These calculated values have been blurred a little, so none is exact

Calculations on the Si–vacancy complex (SiHf–VHf) in ordered Hf₀.₅Zr₀.₅O₂ [Pc, no. 7] (modeled as an ordered alloy) with approximate HSE06 (remark: Si_Hf–v_Hf(+1) can rearrange into a lower defect; the host may rearrange around Si_Hf–v_Hf(+1); a lower state of Si_Hf–v_Hf(+1) may be missing; v_Hf(0) can rearrange into a lower defect; the host may rearrange around v_Hf(0); v_Hf can rearrange into a lower defect) yield a binding energy (positive if they attract) (Si_Hf(+1) + v_Hf(0) → Si_Hf–v_Hf(+1)) of 1.13 eV.

Calculations on the Ge–vacancy complex (GeGa–VGa) in β-Ga₂O₃ [C2/m, no. 12] with approximate HSE06 (remark: v_Ga can rearrange into a lower defect) yield a binding energy (positive if they attract) (Ge_Ga(+1) + v_Ga(-1) → Ge_Ga–v_Ga(0)) of 0.57 eV.

Calculations on the Ba–H complex (Ba_{Hf}–Hᵢ) in monoclinic HfO₂ with approximate HSE06 yield a binding energy (positive if they attract) (Ba_Hf(-2) + H_i(-1) → Ba_Hf–H_i(-3)) of 0.03 eV.

Calculations on vanadium hopping between interstitial positions in YOF [R3̄m, no. 166] (rhombohedral, +2 charge state, unpaired electrons: 3) with approximate r²SCAN (remark: r2SCAN's barrier changed by +0.32 eV from the smaller supercell to the larger, so it may not be converged in the cell's size; In r2SCAN the search met a form with two or more host atoms on other elements' sites, 3.3 eV under the path's top) yield a migration barrier (in all three dimensions) of 3.96 eV.

Calculations on the Al–Mg complex (AlB–MgB) in hexagonal BN with approximate HSE06 (remark: Al_B–Mg_B(0) has rearranged away from the named sites; Al_B–Mg_B(-1) is lower with its parts further apart) yield a transition level above valence band (0/-1) of 1.87 eV.

Calculations on the Hf–vacancy complex (HfAl–VO) in theta-Al₂O₃ with approximate HSE06 yield a binding energy (positive if they attract) (Hf_Al(-1) + v_O(0) → Hf_Al–v_O(-1)) of 1.11 eV.

With approximate r²SCAN, we obtain for vacancy-assisted diffusion of substitutional Y on In sites in InP (-3 charge state) a migration barrier (in all three dimensions) of 1.77 eV.

Calculations on the Ga–H complex (Ga_{As}–Hᵢ) in GaAs with approximate HSE06 yield a transition level above valence band (+1/0) of 0.43 eV.